Estimated by a model fitted to DFT

Task: estimate the estimated r2SCAN+rVV10 result for Rh(001) on V2O5(001) (shcherbinaite structure) (remark: this method failed a lab check: a work of adhesion's change between two substrates).
Answer: ideal work of separation 1.23 J/m^2

Q: What does estimated r2SCAN+rVV10 give for Pnma Bi2S3(100) on Pm-3m PbTiO3(100)?
A: The ideal work of separation is 0.51 J/m^2.

Q: What does estimated r2SCAN+rVV10 give for Fm-3m Al(111) on Im-3m Li(110)?
A: The ideal work of separation is 1.43 J/m^2.

Q: What does estimated r2SCAN+rVV10 give for CsCl-type ThTe(111) deposited on perovskite LaRhO3(110) (remark: this method failed a lab check: work of separation)?
A: The ideal work of separation is 5.03 J/m^2.

Task: estimate the estimated r2SCAN+rVV10 result for cubic TaC(100) deposited on cubic Co2MnGa(100).
Answer: ideal work of separation 3.34 J/m^2

Task: estimate the estimated r2SCAN+rVV10 result for orthorhombic Ag5SbS4(010) deposited on rhombohedral ZnSnF6(01-12).
Answer: ideal work of separation 0.4 J/m^2

Q: What does estimated r2SCAN+rVV10 give for orthorhombic Cu3Sn(100) deposited on monoclinic Pd5B2(100)?
A: The ideal work of separation is 2.84 J/m^2.

Q: What does estimated r2SCAN+rVV10 give for cubic RuAl(111) deposited on rhombohedral MgPSe3(0001) (remark: this method failed a lab check: work of separation)?
A: The ideal work of separation is 2.47 J/m^2.